# Properties predicted by machine learning for known or invented materials (not simulated directly)

1. K2Mn3S4 (Ibam): ML-r2SCAN+rVV10 shifted to the HSE06 gap optical birefringence at 589 nm 0.113
2. Ce2AuZn3 (Fmmm): ML-DFT-r2SCAN αs (opaque sample) 35.9 %
3. cubic ZnCuSn (F-43m): ML-DFT-r2SCAN upper limit of the phonon spectrum 202 cm⁻¹
4. monoclinic C7H9BrCuAs (C2/c): ML-r2SCAN+rVV10 shifted to the HSE06 gap long-wavelength index of refraction 1.91